Surrogate-model predictions

monoclinic HfO2 (P21/c), Cu_i defect directly beside a single Al atom replacing Hf / surrogate HSE06 (remark: shallow levels aren't counted) / position of the +1/0 level above the VBM: 2.87 eV